ML estimates (not simulated directly).

## Ni(001) on YAlO3(010) (orthorhombic perovskite structure)
ML-r2SCAN+rVV10 results
remark: this method failed a lab check
work of separation: 2.36 J/m²

## Sc(0001) on PbWO4(101) (scheelite structure)
ML-r2SCAN+rVV10 results
remark: this method failed a lab check
work of separation: 2.66 J/m²

## Si-terminated RuSi(111) covered by Ir(001)
ML-r2SCAN+rVV10 results
remark: this method failed a lab check
work of separation: 4.55 J/m²

## Zr-terminated SrZrO3(101) covered by Na(110)
ML-r2SCAN+rVV10 results
remark: this method failed a lab check
work of separation: 0.74 J/m²